Surrogate-model predictions for possibly hypothetical materials (not first-principles results)

## zinc zirconate (ZnZrO3) (space group No. 74), (211) facet
ML-r2SCAN+rVV10 results
surface energy γ: 1.21 J/m^2